This thesis concerns MnF4, which has an ML-estimated elastic stiffness constant C33 of 42 GPa.